A fitted model's guesses:

[ML-r2SCAN+rVV10] ScAlCO (01-12)/Y2SiO5 (10-1) interface (remark: this method failed a lab check): work of separation = 1.34 J/m²
[ML-r²SCAN] CeCo4B4-type erbium rhodium boride (remark: 4f levels left out): estimated band gap = 0.00 eV
[ML-r²SCAN] CsYbIr4Ge2Sn2 (P4/mmm): bulk modulus = 56 GPa
[ML-HSE06+SOC] Hg0.4375Cd0.5625S–Al0.0625Ga0.9375As0.75P0.25 heterointerface, coherently strained to (001)-oriented InP (remark: this method failed a lab check): electron barrier from the first layer into the second = 0.76 eV
[an ML model of the study of a defect (r2SCAN, against HSE06's band edges)] beryllium aluminum nitride (Be3Al2N4) (P63/mmc, No. 194), sulfur-for-nitrogen substitution (remark: further charges may be stable): defect's formation energy in mid-gap, under the growth that favours it = 1.98 eV
[ML-r2SCAN+rVV10] a-(SnO2)0.787(SiO2)0.149(Al2O3)0.064 (remark: a learned potential made the glass): density = 5.68 g/cm³
[ML-DFT-LDA] hafnium scandium oxide (Hf3ScO6) (Pm, No. 6), (0 1 0)-oriented surface: surface energy = 1.68 J/m²
[ML-G0W0 with spin-orbit coupling] YAg2AsSe4 (P2/m): estimated band gap = 0.40 eV
[ML-r2SCAN+rVV10 with HSE06 band edges] Nb21S8 (100) on AlGaAs2 (100) [zincblende (110)] (remark: this method failed a lab check): electron barrier = 0.89 eV
[ML-r2SCAN+rVV10] niobium bismuth telluride (Nb5Bi2Te2) (Pmna, No. 53), (0 0 1)-oriented surface: work function = 4.31 eV
[ML-r2SCAN+rVV10] barium tin telluride (Ba2SnTe4) (P21/m, No. 11) (remark: without LO-TO splitting): highest zone-center phonon = 196 cm⁻¹
[ML-r²SCAN] molybdenum vanadium carbide (Mo2VC) (P63/mmc, No. 194), neutral vanadium-site vacancy, V-rich: formation energy = 2.85 eV
[ML-r2SCAN+rVV10 with HSE06 band edges] Cmcm HfGe2(010) on Pnma Sb2Se3(100) (remark: this method failed a lab check): electron barrier = 0.37 eV
[ML-r2SCAN+rVV10 with HSE06 band edges] Rh (111)/CaZrO3 (001) (orthorhombic perovskite structure) stack: electron barrier = 2.27 eV
[ML-HSE06+SOC] In0.1875Al0.125Ga0.6875As0.6875P0.3125–Cd0.0625Mg0.9375S0.75Te0.25 heterointerface, coherently strained to (001)-oriented InP (remark: this method failed a lab check): electron barrier from the first layer into the second = 0.67 eV
[ML-HSE06+SOC] In0.3125Al0.5625Ga0.125P/GaAs on GaAs(110) (remark: this method failed a lab check): hole barrier from the first layer into the second = -0.75 eV
[ML-r²SCAN] FeBiAsO5 (I41/amd, No. 141): static dielectric constant = 24.7
[ML-HSE06+SOC] In0.1875Ga0.8125As0.5625P0.4375–Hg0.4375Zn0.5625S heterointerface, coherently strained to (110)-oriented GaAs0.125P0.875 (remark: this method failed a lab check): hole barrier from the first layer into the second = 0.97 eV
[ML-r²SCAN] Co79Nb8Si13 metallic glass (remark: a learned potential made the glass): density = 8.34 g/cm³
[ML-r²SCAN] aluminum tungsten oxide (Al31WO48) (R3, No. 146), (01-12)-oriented surface: surface energy = 1.83 J/m²
[ML-PBE0] C7H15NO3 (P21): static dielectric constant = 3.78
[ML-r2SCAN with HSE06 band edges] Sc3CoC4 contact to Ge (001) (remark: this method failed a lab check): electron barrier = 0.36 eV
[ML-r²SCAN] barium monoaluminate (P21, No. 4): static dielectric constant = 9.5
[ML-r²SCAN] silver aluminum molybdenum fluoride (Ag8Al7MoF32) (P-1, No. 2): hole mass = 27.1 m_e
[ML-r²SCAN] TiTaP2 (P21/m): estimated band gap = 0.00 eV
[ML-r2SCAN+rVV10] NiAl (111)/InGaO3 (11-20) interface (remark: this method failed a lab check): work of separation = 2.47 J/m²
[ML-r2SCAN with HSE06's shift] amorphous Sb37Ge26Te37 (remark: a learned potential made the glass; this method failed a lab check): estimated Tauc gap = 0.32 eV
[ML-r²SCAN] ScB12 contact to InAs (110): interface energy = 1.67 J/m²
[ML-HSE06, on the structure from r2SCAN+rVV10] strontium tin telluride (SrSnTe2) (C2/m, No. 12): electronic permittivity in HSE06 = 11.2
[ML-r²SCAN] Ta3In on amorphous HfSiO4 (remark: a learned potential made the glass; this method failed a lab check): effective work function = 4.23 eV
[ML-r2SCAN+rVV10] a-(SnO2)0.89(ZnO)0.11 (remark: a learned potential made the glass): Young's modulus = 126 GPa
[ML-r2SCAN with HSE06 band edges] iridium sesquisulfide (Pbcn, No. 60), carbon-for-sulfur substitution, at the chemical potential limit most favorable to the defect (remark: further charges may be stable): formation energy with Fermi level in mid gap = 3.48 eV